Surrogate-model predictions

P42/nmc HfO2(001) on a Pmc21 InGaN2(100) [wurtzite (11-20)] substrate
functional: estimated r2SCAN+rVV10
work per unit area to separate the interface into two free surfaces: 1.78 J/m²

I4/mcm Mo5Si3(101) on P6/mmm YGa2(10-11)
functional: estimated r2SCAN+rVV10
work per unit area to separate the interface into two free surfaces: 2.9 J/m²

Pm-3m TiRu(110) on Pbcn Mo2C(101)
functional: estimated r2SCAN+rVV10
work per unit area to separate the interface into two free surfaces: 4.5 J/m²

Cmcm TiSi2(010) on an I4/mmm Pt2Si(101) substrate
functional: estimated r2SCAN+rVV10
work per unit area to separate the interface into two free surfaces: 3.46 J/m²

P63/mmc NbSe2(0001) on a P-4m2 CdZnTe2(112) [zincblende (110)] substrate
functional: estimated r2SCAN+rVV10
remark: this method failed a lab check: work of separation
work per unit area to separate the interface into two free surfaces: 0.26 J/m²

Im-3m Li(110) on an Im-3m Nb(100) substrate
functional: estimated r2SCAN+rVV10
work per unit area to separate the interface into two free surfaces: 1.73 J/m²

Pd(001) on MoSi2(001)
functional: estimated r2SCAN+rVV10
remark: this method has passed no lab check, and failed one on pairs that react
reversible work per unit area to separate the interface into two free surfaces: 4.85 J/m²

Fm-3m ScAs(100) on Cmcm SnSe(010)
functional: estimated r2SCAN+rVV10
remark: this method failed a lab check: work of separation
work per unit area to separate the interface into two free surfaces: 0.51 J/m²

Fm-3m LuS(100) on a P-4m2 Si3Ge(110) [diamond structure (100)] substrate
functional: estimated r2SCAN+rVV10
remark: this method failed a lab check: work of separation
work per unit area to separate the interface into two free surfaces: 1.95 J/m²

I-42d CuInSe2(110) on R-3m KDyS2(10-14)
functional: estimated r2SCAN+rVV10
work per unit area to separate the interface into two free surfaces: 0.53 J/m²

Fm-3m Li3Sb(110) on a Pnma Ca3SiO(100) substrate
functional: estimated r2SCAN+rVV10
work per unit area to separate the interface into two free surfaces: 0.86 J/m²

Pmmn Cu3Al(021) on a C2/c Cu6Sn5(110) substrate
functional: estimated r2SCAN+rVV10
work per unit area to separate the interface into two free surfaces: 2.51 J/m²

Ca(001) on TiSi(001) (FeB structure)
functional: estimated r2SCAN+rVV10
remark: this method has passed no lab check, and failed one on pairs that react
reversible work per unit area to separate the interface into two free surfaces: 1.81 J/m²

R3c BiFeO3(11-20) on a F-43m BP(110) substrate
functional: estimated r2SCAN+rVV10
work per unit area to separate the interface into two free surfaces: 2.29 J/m²

P2/c InTaO4(010) on an Immm Na2PtO2(011) substrate
functional: estimated r2SCAN+rVV10
work per unit area to separate the interface into two free surfaces: 1.23 J/m²

P63/mmc Re(10-11) on Fm-3m CdF2(111)
functional: estimated r2SCAN+rVV10
remark: this method failed a lab check: work of separation
work per unit area to separate the interface into two free surfaces: 1.31 J/m²

C2/m NbAs2(20-1) on a P4/mmm TiAlN2(001) [rock salt (100)] substrate
functional: estimated r2SCAN+rVV10
work per unit area to separate the interface into two free surfaces: 2.08 J/m²

P-62m CaAgAs(0001) on a R-3m RbNdS2(0001) substrate
functional: estimated r2SCAN+rVV10
work per unit area to separate the interface into two free surfaces: 0.7 J/m²

Fm-3m Cu(100) on P-31c Ti3O(0001)
functional: estimated r2SCAN+rVV10
work per unit area to separate the interface into two free surfaces: 4.27 J/m²

Cu(111) on ZrSi(210) (FeB structure)
functional: estimated r2SCAN+rVV10
remark: this method has passed no lab check, and failed one on pairs that react
reversible work per unit area to separate the interface into two free surfaces: 2.85 J/m²

K(110) on NbO(110)
functional: estimated r2SCAN+rVV10
remark: this method has passed no lab check, and failed one on pairs that react
reversible work per unit area to separate the interface into two free surfaces: 0.91 J/m²

I4/mcm Ta2B(101) on an I4/mmm Pt2Si(101) substrate
functional: estimated r2SCAN+rVV10
work per unit area to separate the interface into two free surfaces: 4.05 J/m²

Pm-3m Cu3Au(100) on a P63/mcm Hf5Ge3(10-10) substrate
functional: estimated r2SCAN+rVV10
work per unit area to separate the interface into two free surfaces: 3.74 J/m²

Ni(001) on Mo-terminated Mo2B(001)
functional: estimated r2SCAN+rVV10
remark: this method has passed no lab check, and failed one on pairs that react
reversible work per unit area to separate the interface into two free surfaces: 4.84 J/m²